Estimated by a model fitted to DFT

compound & theory & remark & separation work [J m⁻²] \\
\hline
V₃Sb (100)/Rb₂PtCl₆ (100) interface & ML-r2SCAN+rVV10 & this method failed a lab check: work of separation & 1.39 \\